Machine-learning estimates, not calculations

When Y occupying one Al site next to interstitial N in α-Al2O3 is calculated with ML-estimated HSE06, the binding energy evaluated at mid-gap is 0.35 eV.

We ran ML-estimated HSE06 on a nearest-neighbor pair of substitutional Cd on the Ge sublattice and B replacing a Ge atom in rutile GeO2 (space group P42/mnm) and found that its binding energy (positive if they attract) (B_Ge(-1) + Cd_Ge(0) → B_Ge–Cd_Ge(-1)) is 0.98 eV.

We ran ML-estimated HSE06 on Re on Si's site next to a vacancy of O in Si2N2O (space group Cmc21) and found that its binding energy (positive if they attract) (Re_Si(-1) + v_O(-1) → Re_Si–v_O(-2)) is 1.98 eV.

When the Cl_N-Mg_Ga complex in alpha-GaN is calculated with surrogate HSE06, the binding energy (positive if they attract) (Fermi level at the conduction band's bottom) is 1.07 eV.

We ran ML-HSE06 on the Se_As-Ta_Ga pair in zinc-blende GaAs (space group F-43m) and found that its fixed-charge binding energy (q = +2) is -0.25 eV.

When Ca on Ga's site next to Mo on Ga's site in β-Ga2O3 is calculated with ML-HSE06, the binding energy with pair and constituents neutral is 2.9 eV.

We ran ML-predicted HSE06 on interstitial Cl next to an empty Zn lattice site in wurtzite ZnO and found that its binding energy of the neutral pair is 4.16 eV.

When a single Ga atom replacing Si with substitutional Sb on the C site as its nearest neighbour in 4H-SiC is calculated with ML-estimated HSE06, the neutral binding energy is 3.47 eV.

We ran ML-estimated HSE06 on P on Hf's site next to Sn on Hf's site in monoclinic HfO2 (space group P21/c) and found that its neutral-state association energy is 0.21 eV.

We ran surrogate HSE06 on substitutional In on the Zr site immediately neighbouring one Ta atom in place of a host Zr atom in monoclinic ZrO2 and found that its binding energy when E_F lies at the conduction band's bottom is 0.06 eV.

We ran ML-predicted HSE06 on As substituting for Si next to an extra Co atom between lattice sites in silicon and found that its binding energy of the complex formed via As_Si(+1) + Co_i(0) + e⁻ → As_Si–Co_i(0) is 0.22 eV.

We ran surrogate HSE06 on the Zr_Si-Li_i complex in β-Si3N4 and found that its pair binding energy (Zr_Si(0) + Li_i(-1) → Zr_Si–Li_i(-1)) is 1.81 eV.